Estimated by a model fitted to DFT

At the ML-estimated HSE06 level, the 1NN complex of a single Nb atom replacing B with a single Cl atom replacing As in cubic BAs in F-43m (remark: shallow levels aren't counted) shows a transition level above valence band (+1/0) of 1.13 eV.